Calculated results with some random noise added

Formula, Symmetry, System, Theory, Remark, Result
cubic diamond (C), -, complex of S in place of one C atom and S substituting for C, approximate HSE06, -, binding energy (positive if they attract) (S_C(+1) + S_C(+1) → S_C–S_C(+2)) 0.4 eV
4H-SiC, P63mc, complex of an As_Si substitution and a vacant Si site, approximate HSE06, As_Si–v_Si(+1) can rearrange into a lower defect; As_Si–v_Si(0) can rearrange into a lower defect; As_Si–v_Si can rearrange into a lower defect, ε(+1/0) above the valence band maximum 1.12 eV
wurtzite ZnO, P63mc, nearest-neighbor pair of S substituting for O and Mg at a Zn site, approximate HSE06, the host may rearrange around S_O(+2), pair binding energy at total charge +2 -0.83 eV
zinc-blende ZnTe, -, "interstitial Zr atoms in the +1 charge state, unpaired electrons: 3", approximate r2SCAN, "The search reached its limit of time before it had tried every likely hop, so a lower path is likelier than usual; If the spin changes on the way, to 1 unpaired electrons, the barrier in r2SCAN could be as low as 1.38 eV", diffusion barrier (in all three dimensions) 2.27 eV
α-Al2O3, -, vacancy of O next to interstitial H, approximate HSE06, -, stabilization energy of the pair in v_O(+2) + H_i(+1) → v_O–H_i(+3) -0.19 eV
HfO2, Pca21, "interstitial P carrying total charge +5, polar orthorhombic", approximate r2SCAN, -, diffusion barrier (along [0 0 1]) 1.55 eV
α-quartz SiO2, -, N on O's site next to Sn on Si's site, approximate HSE06, -, complex binding energy for total charge 0 0.27 eV
wurtzite GaN, P63mc, complex of boron in place of one gallium atom and a nitrogen atom at an interstitial site, approximate HSE06, -, fixed-charge binding energy (q = +2) 1 eV
ZrO2, -, "H_i(+1), monoclinic", approximate HSE06, -, hopping barrier for long-range diffusion (within the (1 0 0) plane) 0.53 eV
"SiGe, ordered as zinc blende (the real alloy is random)", -, Ge vacancy adjacent to the V_Ge defect, approximate HSE06, v_Ge–v_Ge(-2) can rearrange into a lower defect; a lower state of v_Ge–v_Ge(-2) may be missing; v_Ge(-1) can rearrange into a lower defect, reaction energy gain for v_Ge(-1) + v_Ge(-1) → v_Ge–v_Ge(-2) 1.77 eV
TiO2, -, "Al_Ti–V_Ti pair [-5], rutile", approximate r2SCAN, "The guest and the vacancy have formal charges of one sign, so they may repel, and be kept together only by the definition", migration enthalpy (in all three dimensions) 1.79 eV
hexagonal BN, -, O on N's site next to O on N's site, approximate HSE06, -, charge-conserving binding energy for O_N(0) + O_N(0) → O_N–O_N(0) 1.72 eV
alpha-quartz GeO2, P3121, single Al atom replacing Ge and N at a site normally held by O side by side, approximate HSE06, -, transition level above valence band (-1/-2) 4.05 eV
monoclinic Ga2O3, -, first-neighbour pair formed by a single F atom replacing O and the H interstitial, approximate HSE06, -, transition level for +2/0 relative to the VBM 4.06 eV
ZnSe, F-43m, "In migration by the interstitial mechanism, zinc-blende, charge +3", approximate r2SCAN, -, migration barrier (in all three dimensions) 1.3 eV
bixbyite Y2O3, -, F on O's site next to N on O's site, approximate HSE06, F_O–N_O(+5) may not be converged, +5/+3 thermodynamic level below the CBM 5.37 eV
diamond cubic Si, -, nearest-neighbor pair of a V_Si vacancy and a vacancy on the Si site, approximate HSE06, -, stabilization energy of the pair in v_Si(0) + v_Si(+1) → v_Si–v_Si(+1) 2.74 eV
"zircon, ZrSiO4", -, mobile interstitial Br with charge +1, approximate r2SCAN, -, migration barrier (along [0 0 1]) 0.24 eV
zinc-blende GaP, -, N_P-S_P complex, approximate HSE06, -, binding energy of the +1 complex 0.01 eV
2H-WSe2, P63/mmc, vacancy of Se next to a vacancy of W, approximate HSE06, -, charge-neutral pair binding energy 2.88 eV
hexagonal La2O3, -, silicon at a lanthanum site next to a missing oxygen atom, approximate HSE06, the host may rearrange around Si_La–v_O(-3), -2/-3 charge-state transition energy above the VBM 4.59 eV
2H-WS2, -, C on S's site next to O on S's site, approximate HSE06, C_S–O_S(-1) has its parts in two layers, pair binding energy at total charge -1 -0.26 eV
InGaZnO4, P2/m, "Al substituting for Ga paired with N occupying one O site at nearest-neighbour distance, an ordered alloy", approximate HSE06, -, charge-neutral pair binding energy -0.31 eV
"Hf0.5Zr0.5O2 in hafnia's polar orthorhombic form, with Hf and Zr in alternate (001) planes", -, nearest-neighbor pair of nitrogen substituting for oxygen and carbon in place of one oxygen atom, approximate HSE06, a level of C_O–N_O may be missing, binding energy of the complex formed via C_O(+1) + N_O(-1) → C_O–N_O(0) 2.19 eV
rutile SnO2, P42/mnm, nearest-neighbour pair of the Sb-on-Sn substitution and a single H interstitial, approximate HSE06, -, binding energy at E_F = the conduction band's bottom -0.47 eV
α-CaF2, -, V_F defect and a vacancy left by a missing F atom side by side, approximate HSE06, at or just beyond a band edge in HSE06, (-1/-2) level measured from the valence band maximum 9.27 eV
Y3Al5O12, Ia-3d, "Mg_i carrying total charge +2, garnet", approximate r2SCAN, -, rate-limiting migration barrier (in all three dimensions) 1.01 eV
bixbyite In2O3, -, Mo_In substitutional defect directly beside Si on the In sublattice, approximate HSE06, -, "+4/+3 level, VBM-referenced 0.91 eV"
zinc-blende GaAs, -, substitutional O on the As sublattice beside Be on the Ga site, approximate HSE06, the host may rearrange around Be_Ga–O_As(-2), ε(0/-2) referenced to the valence band edge 0.78 eV
zinc-blende InP, -, S on P's site next to a vacancy of In, approximate HSE06, S_P–v_In can rearrange into a lower defect; v_In can rearrange into a lower defect, pair binding energy for a Fermi level at mid-gap 1.41 eV